Estimated by a model fitted to DFT

Q: What does ML-predicted r2SCAN+rVV10 give for a GaSe(0001) [P63/mmc]/PtO2(010) stack?
A: The work of separation W_sep is 0.4 J m-2.

Q: What does ML-predicted r2SCAN+rVV10 give for a TaTe4(100)/Pd5B2(201) stack?
A: The work of separation W_sep is 1.54 J m-2.

Task: estimate the ML-predicted r2SCAN+rVV10 result for Cmcm ZrSi(010) on Fd-3m LaRu2(110).
Answer: work of separation W_sep 3.57 J m-2

Task: estimate the ML-predicted r2SCAN+rVV10 result for a V(100)/Ta3B2(110) stack.
Answer: work of separation W_sep 5.32 J m-2

Q: What does ML-predicted r2SCAN+rVV10 give for the LaPO4(010)–Pb(111) interface (remark: this method failed a lab check: a work of adhesion's change between two substrates)?
A: The work of separation W_sep is 0.34 J m-2.

Task: estimate the ML-predicted r2SCAN+rVV10 result for Pm-3m NdB6(111) on P-3m1 ZrSe2(0001) (remark: this method failed a lab check: work of separation).
Answer: work of separation W_sep 0.47 J m-2

Task: estimate the ML-predicted r2SCAN+rVV10 result for a CoGa3(001)/LuS(100) stack.
Answer: work of separation W_sep 1.96 J m-2

Q: What does ML-predicted r2SCAN+rVV10 give for an IrSi(011)/NdGa2(0001) stack?
A: The work of separation W_sep is 3.14 J m-2.

Task: estimate the ML-predicted r2SCAN+rVV10 result for an YAg(100)/Ta5N6(10-10) stack.
Answer: work of separation W_sep 4.7 J m-2

Task: estimate the ML-predicted r2SCAN+rVV10 result for a Nb3B4(001)/Sr3SnO(100) stack.
Answer: work of separation W_sep 1.98 J m-2

Q: What does ML-predicted r2SCAN+rVV10 give for the Mo-terminated MoB2(0001)–Al(001) interface (remark: this method has passed no lab check, and failed one on pairs that react)?
A: The work of separation W_sep is 4.4 J m-2.

Q: What does ML-predicted r2SCAN+rVV10 give for a KI(110)/Ba2NF(01-12) stack?
A: The work of separation W_sep is 0.27 J m-2.

Task: estimate the ML-predicted r2SCAN+rVV10 result for a Fe4N(111)/TaIr3(111) stack.
Answer: work of separation W_sep 5.34 J m-2

Q: What does ML-predicted r2SCAN+rVV10 give for a VP(10-10)/RbTbSe2(10-14) stack (remark: this method failed a lab check: work of separation)?
A: The work of separation W_sep is 0.44 J m-2.

Q: What does ML-predicted r2SCAN+rVV10 give for a Co2MnSi(211)/CuGaS2(110) stack (remark: this method failed a lab check: work of separation)?
A: The work of separation W_sep is 1.66 J m-2.

Q: What does ML-predicted r2SCAN+rVV10 give for a CdGeAs2(100)/MgGeP2(001) stack?
A: The work of separation W_sep is 1.64 J m-2.

Task: estimate the ML-predicted r2SCAN+rVV10 result for a Ta2C(10-10)/PtGe2(101) stack.
Answer: work of separation W_sep 4.04 J m-2

Task: estimate the ML-predicted r2SCAN+rVV10 result for Pmmn RuB2(001) on P6/mmm NbB2(10-11).
Answer: work of separation W_sep 3.2 J m-2

Q: What does ML-predicted r2SCAN+rVV10 give for a PdTe2(0001)/β-W(111) stack?
A: The work of separation W_sep is 3.4 J m-2.

Q: What does ML-predicted r2SCAN+rVV10 give for a Sn(101)/LaH2(110) stack?
A: The work of separation W_sep is 1.35 J m-2.

Task: estimate the ML-predicted r2SCAN+rVV10 result for Fd-3m LaMg2(100) on P-3m1 HfS2(0001) (remark: this method failed a lab check: work of separation).
Answer: work of separation W_sep 1.26 J m-2

Q: What does ML-predicted r2SCAN+rVV10 give for Im-3m Ta(100) on P-3m1 La2O3(0001) (remark: this method failed a lab check: work of separation)?
A: The work of separation W_sep is 2.12 J m-2.

Q: What does ML-predicted r2SCAN+rVV10 give for a cubic La(111)/NaF(100) stack (remark: this method failed a lab check: work of separation)?
A: The work of separation W_sep is 0.53 J m-2.

Task: estimate the ML-predicted r2SCAN+rVV10 result for Pm-3n V3Si(100) on P-3m1 La2O3(0001) (remark: this method failed a lab check: work of separation).
Answer: work of separation W_sep 1.94 J m-2